Estimated by a model fitted to DFT

[ML-predicted HSE06] wurtzite GaN, nearest-neighbor pair of interstitial O and C replacing a N atom: binding energy (Fermi level at the conduction band's bottom) = -0.65 eV
[ML-HSE06] 4H-SiC, C on the Si sublattice in the first coordination shell of a single Ca atom replacing Si: complex binding energy for total charge -2 = 0.41 eV
[ML-predicted HSE06] polar orthorhombic HfO2, Sc on Hf's site next to interstitial Co: fixed-charge binding energy for Sc_Hf(-1) + Co_i(-1) → Sc_Hf–Co_i(-2) = 0.15 eV
[surrogate HSE06] rutile GeO2, nearest-neighbour configuration of an interstitial Fe atom and substitutional As on the Ge site: complex binding energy for total charge 0 = 1.31 eV
[ML-predicted HSE06] cubic GaP, Hf-on-Ga substitution directly beside Be substituting for Ga: reaction energy gain for Be_Ga(-1) + Hf_Ga(+1) → Be_Ga–Hf_Ga(0) = 0.4 eV
[estimated HSE06] bixbyite In2O3 (space group Ia-3), complex of As substituting for In and a missing O atom: equilibrium binding energy at the conduction band's bottom = 1.09 eV
[surrogate HSE06] m-ZrO2, complex of a W_Zr substitution and a Cu_i interstitial: binding energy (Fermi level at the host's own trapped hole's level) = -0.85 eV
[ML-HSE06] diamond-cubic Ge (space group Fd-3m), single Li atom replacing Ge next to Be at an interstitial site: binding energy for Li_Ge(-1) + Be_i(+2) → Li_Ge–Be_i(+1) = 1.66 eV
[ML-estimated HSE06] diamond cubic Si (space group Fd-3m), interstitial Fe adjacent to one Bi atom in place of a host Si atom: binding energy (Fermi level at the conduction band's bottom) = 0.09 eV
[estimated HSE06] InGaZnO4 (space group P2/m), Al in place of one Ga atom next to a Si atom occupying an O site, an ordered alloy: energy released by the reaction Al_Ga(0) + Si_O(+6) → Al_Ga–Si_O(+6) = 0.46 eV
[ML-estimated HSE06] Hf0.5Zr0.5O2 in hafnia's polar orthorhombic form, with Hf and Zr in alternate (001) planes, Lu_Zr-O_i pair: binding energy of the -3 complex = 0.07 eV
[ML-estimated HSE06] rutile SnO2 (space group P42/mnm), La_Sn-N_O pair: binding energy for La_Sn(-1) + N_O(+2) → La_Sn–N_O(+1) = 1.54 eV
[ML-estimated HSE06] wurtzite AlN, manganese substituting for aluminum next to the aluminum vacancy: binding energy of the pair in charge state -2 = 0.63 eV
[estimated HSE06] α-quartz SiO2, Ba_Si-Li_Si pair: defect-pair binding energy for Ba_Si(0) + Li_Si(+1) → Ba_Si–Li_Si(+1) = 4.65 eV
[ML-estimated HSE06] CuAu-I ordered InGaAs2 (space group P-4m2), Lu replacing a Ga atom beside a Ge_Ga substitution, an ordered alloy: reaction energy gain for Ge_Ga(+1) + Lu_Ga(0) → Ge_Ga–Lu_Ga(+1) = 0.01 eV
[ML-HSE06] zinc-blende GaAs, Y_Ga-Li_i pair: binding energy (positive if they attract) (Fermi level at the conduction band's bottom) = 0.1 eV
[ML-estimated HSE06] 2H-MoS2 (space group P63/mmc), tin atom occupying a molybdenum site next to zinc on the molybdenum site: binding energy of the pair in charge state -1 = 0.59 eV
[ML-predicted HSE06] rutile TiO2, first-neighbour pair formed by the K interstitial and the Na interstitial: binding energy for E_F pinned at the host's own trapped hole's level = 0 eV
[ML-HSE06] zinc-blende SiGe, substitutional Se on the Si site and P substituting for Ge on neighbouring sites, an ordered alloy: binding energy (positive if they attract) (P_Ge(+1) + Se_Si(0) + e⁻ → P_Ge–Se_Si(0)) = 0.88 eV
[ML-HSE06] C-type Y2O3, Na_Y substitutional defect immediately neighbouring F on the O sublattice: binding energy associated with F_O(+1) + Na_Y(-1) → F_O–Na_Y(0) = 0.74 eV
[ML-HSE06] zinc-blende InP (space group F-43m), nearest-neighbor pair of Ga replacing an In atom and As in place of one In atom: neutral-state association energy = 0.05 eV
[estimated HSE06] alpha-Al2O3, first-neighbour pair formed by an extra Cu atom between lattice sites and C on the Al sublattice: binding energy, neutral complex from neutral partners = 5.49 eV
[ML-HSE06] wurtzite zinc monoxide (space group P6_3mc), vanadium at an interstitial site complexed with K at an interstitial site: pairing energy (neutral defects, isolated defects minus complex) = -0.29 eV
[surrogate HSE06] tetragonal SrTiO3, Na_Sr substitutional defect paired with one N atom in an interstitial position at nearest-neighbour distance: binding energy with pair and constituents neutral = 1.79 eV
[ML-HSE06] bulk hexagonal BN, complex of La at a B site and P on the B site: binding energy when E_F lies at mid-gap = 0.81 eV
[ML-HSE06] β-Si3N4, nearest-neighbour pair of substitutional Sr on the Si site and B at a site normally held by Si: binding energy (positive if they attract) (Fermi level at the conduction band's bottom) = -0.58 eV
[surrogate HSE06] rhombohedral LaAlO3, Ta_La-La_i pair: binding energy (positive if they attract) (between neutral defects) = 2.56 eV
[ML-HSE06] cuprite Cu2O, Fe on the Cu site paired with substitutional P on the O sublattice: complex binding energy, Fe_Cu(+1) + P_O(0) → Fe_Cu–P_O(+1) = 0.84 eV
[ML-estimated HSE06] zircon-type ZrSiO4, substitutional Y on the Zr sublattice next to a F_i interstitial: defect-pair binding energy for Y_Zr(-1) + F_i(-1) → Y_Zr–F_i(-2) = -0.05 eV